| formula | space group | system | method | remark | result |
|---|---|---|---|---|---|
| PdTiF6 | Fm-3m | (110) surface, from the bulk band edges | ML-HSE06 | - | ionization potential (IP) 9.79 eV |
| MgAl3As3Te | Pmc21 | As vacancy | ML-r²SCAN with HSE06 band edges | further charges may be stable | (1+/0) CTL above the VBM 1.27 eV |
| Ir(111) on BaSO4(100) (baryte structure) | - | - | ML-r²SCAN+rVV10 with HSE06 band edges | - | Schottky barrier to the conduction band 3.94 eV |
| monoclinic As₂Te₃ | P2₁/c, #14 | (021) surface plane, from the bulk band edges | ML-HSE06 | - | ionization potential (IP) 5.14 eV |
| amorphous Ge32Ga11Se57 | - | - | ML-HSE06 | a learned potential made the glass | predicted gap without tail states 2.14 eV |
| orthorhombic Cr₆Mo₅Fe | Immm, #71 | (011) surface plane | ML-r2SCAN | - | work function φ 4.04 eV |
| cubic MgY₂Se₄ | Fd-3m, #227 | cerium-for-yttrium substitution | ML-HSE06 | further charges may be stable | (1+/0) CTL above the VBM 0.76 eV |
| tetragonal La₄CrRu₃ | P4/mmm, #123 | - | ML-r2SCAN | - | B_0 75 GPa |